Values estimated by a neural network for known or invented materials (not simulated directly):

[ML-r2SCAN meta-GGA] Sc4Rh2S in Pn-3m: bulk modulus B0 = 102 GPa
[ML-r2SCAN meta-GGA] Ge (100) contacted by ZrPd₃: specific interface energy γi = 0.92 J/m²
[ML-r2SCAN meta-GGA] (20-21) Al₃C₄Mn surface in No. 191: work function φ = 4.28 eV
[ML-HSE06 on a learned potential's paths] S₄Se₅Si₂₆Zn₅ in No. 156, migration of the selenium interstitial, ion charge: 2, path: the easiest: migration energy = 0.73 eV
[ML-r2SCAN meta-GGA] Li₇N₆Ti₃ in No. 162, neutral missing lithium atom, in the lithium-rich limit: formation energy = 0.37 eV
[ML-r²SCAN+rVV10 with HSE06 band edges] monolayer MoSi2N4 on Cu(110) (remark: this method failed a lab check): electron barrier height = 0.00 eV
[ML-r²SCAN+rVV10 with HSE06 band edges] P63/mmc Be(0001) on Cc Cu2SiS3(010) (remark: this method failed a lab check): electron barrier height = 1.32 eV
[ML-r2SCAN meta-GGA] (110) In₃LiO surface in No. 221: surface energy γ = 0.37 J/m²